{"formula": "InLiP2O7", "sg": "P21", "xc": "ML-r2SCAN meta-GGA", "phonon zero-point energy E_ZP [meV atom⁻¹]": 93}
{"formula": "phenakite-type BeLi2F4", "xc": "ML-r2SCAN meta-GGA", "phonon zero-point energy E_ZP [meV atom⁻¹]": 75}
{"formula": "VMgTlO4", "sg": "P212121", "xc": "ML-r2SCAN meta-GGA", "phonon zero-point energy E_ZP [meV atom⁻¹]": 65}
{"formula": "Cs3SbO4", "sg": "Pnma", "xc": "ML-r²SCAN+rVV10", "phonon zero-point energy E_ZP [meV atom⁻¹]": 42}
{"formula": "Ir3Bi3CaBaS5", "sg": "C2/c", "xc": "ML-r2SCAN meta-GGA", "phonon zero-point energy E_ZP [meV atom⁻¹]": 32}
{"formula": "GaCu2Ti", "sg": "R-3m", "xc": "ML-r2SCAN meta-GGA", "phonon zero-point energy E_ZP [meV atom⁻¹]": 31}
{"formula": "TaBiO4", "sg": "P21/m", "xc": "ML-r2SCAN meta-GGA", "phonon zero-point energy E_ZP [meV atom⁻¹]": 61}
{"formula": "BiCuMg2S4", "sg": "I-4", "xc": "ML-r2SCAN meta-GGA", "phonon zero-point energy E_ZP [meV atom⁻¹]": 37}
{"formula": "CoNi3La8O16", "sg": "P-43m", "xc": "ML-r2SCAN meta-GGA", "phonon zero-point energy E_ZP [meV atom⁻¹]": 50}
{"formula": "NOBF4", "sg": "Pnma", "xc": "ML-r²SCAN+rVV10", "phonon zero-point energy E_ZP [meV atom⁻¹]": 93}
{"formula": "NiCaGe2", "sg": "Cmcm", "xc": "ML-r2SCAN meta-GGA", "phonon zero-point energy E_ZP [meV atom⁻¹]": 31}
{"formula": "Na2SrC2O6", "sg": "P21/c", "xc": "ML-r2SCAN meta-GGA", "phonon zero-point energy E_ZP [meV atom⁻¹]": 92}
{"formula": "Bi2MgBaF10", "sg": "P31c", "xc": "ML-r²SCAN+U", "phonon zero-point energy E_ZP [meV atom⁻¹]": 43}
{"formula": "FrZr", "sg": "P4/mmm", "xc": "ML-r2SCAN meta-GGA", "phonon zero-point energy E_ZP [meV atom⁻¹]": 15}
{"formula": "Cu3As2O8", "sg": "P-1", "xc": "ML-r2SCAN meta-GGA", "phonon zero-point energy E_ZP [meV atom⁻¹]": 72}
{"formula": "MgTi3Si3IrPd2", "sg": "F-43m", "xc": "ML-r2SCAN meta-GGA", "phonon zero-point energy E_ZP [meV atom⁻¹]": 43}
{"formula": "RbSbCu2F8", "sg": "I422", "xc": "ML-r2SCAN meta-GGA", "phonon zero-point energy E_ZP [meV atom⁻¹]": 43}
{"formula": "AuLa", "sg": "P63/mmc", "xc": "ML-r2SCAN meta-GGA", "phonon zero-point energy E_ZP [meV atom⁻¹]": 14}
{"formula": "CaKScF6", "sg": "P42nm", "xc": "ML-r2SCAN meta-GGA", "phonon zero-point energy E_ZP [meV atom⁻¹]": 46}
{"formula": "In3PdAg3O8", "sg": "C2/m", "xc": "ML-r2SCAN meta-GGA", "phonon zero-point energy E_ZP [meV atom⁻¹]": 57}
{"formula": "InLiSiO4 olivine", "xc": "ML-r2SCAN meta-GGA", "phonon zero-point energy E_ZP [meV atom⁻¹]": 80}
{"formula": "TaK3O3S", "sg": "P21/m", "xc": "ML-r2SCAN meta-GGA", "phonon zero-point energy E_ZP [meV atom⁻¹]": 46}
{"formula": "AsP3Se2", "sg": "C2/m", "xc": "ML-r2SCAN meta-GGA", "phonon zero-point energy E_ZP [meV atom⁻¹]": 40}
{"formula": "ScLaSr3S6", "sg": "R-3c", "xc": "ML-r²SCAN+rVV10", "phonon zero-point energy E_ZP [meV atom⁻¹]": 33}